Estimates, from a fitted model

For each compound: ML-estimated formation enthalpy [eV/atom]; ML-estimated atomic volume [Å³]
Ba6Cd11F34: -3.02, 15.3
Lu11Pd4: -0.57, 25
InNa3Se3: -1.09, 27
Er3Cd2Tl3Se14In4: -1.03, 28
Si0.71Ge0.29: -0.05, 21
La0.1Nd0.9CoO2.985: -2.59, 10.9
Eu3SnO: -1.80, 26
Ce3Sc0.8B0.2O0.87: -1.18, 25
Dy2Tc2S7: -1.36, 19.2
CaCBr3: -1.31, 28
CuAl2Ni2Cl12: -1.33, 23
osmium tetrafluoride: -1.68, 13.3
Na3AlO3: -2.39, 13.1
holmium(III) selenide: -2.10, 27
Pr3Ni3AsO10: -2.49, 12.1
Li2Ti2O5: -3.01, 10.2
Ag4SeO5 (space group I4/m, No. 87): -0.44, 13.7
YbSr2: -0.04, 50
AsIO: -0.77, 25
SbRh4: -0.21, 15.0
Li2Ca3Ge3O10 (space group C2/c, No. 15): -2.59, 12.7
Hf2Sr: 0.05, 30
Ge2Ru (space group Fd-3m): -0.25, 15.4
KCuNb2: 0.17, 24